Machine-learning estimates, not calculations

m-HfO2, iron-nitrogen pair (Fe_Hf–N_i) | surrogate HSE06 hybrid DFT | binding energy for (Fe_Hf–N_i)²⁺ from Fe_Hf⁰ + N_i²⁺ (positive if bound): 1.31 eV